| crystal | method | remark | Young's modulus E [GPa] |
|---|---|---|---|
| glassy N0.48Sn0.44C0.08 (ρ = 2.618 g/cm³) | ML-r2SCAN+rVV10 | a learned potential made the glass | 126 |
| melt-quenched amorphous Co0.78B0.15Ba0.07 | ML-DFT-r2SCAN | a learned potential made the glass; the modulus is about 15% above a fully relaxed glass's | 109 |
| amorphous Al40Nb37P23 oxide | ML-r2SCAN+rVV10 | a learned potential made the glass | 76 |
| amorphous Al86In14 oxynitride with 50% N | ML-r2SCAN+rVV10 | a learned potential made the glass | 180 |